# Properties predicted by machine learning (not first-principles results)

Calculations on Ni2AlSi6 in P-3m1 with ML-r2SCAN meta-GGA yield a shear modulus μ of 62 GPa. Calculations on tetragonal Ru₂CuSi in #139 with ML-DFT (PBEsol) yield a shear modulus μ of 96 GPa.